crystal; space group; functional; remark; maximum zone-center phonon frequency (no LO-TO splitting) [cm-1]
Co4IrPt4; Cmcm; ML-r2SCAN; without LO-TO splitting; 252